Learned estimates of DFT results for possibly hypothetical materials.

Calculations on a neutral O-site vacancy in Zn2PbZrO6 (space group No. 14) (O-rich) with ML-DFT (r2SCAN) yield an E_f of 2.08 eV.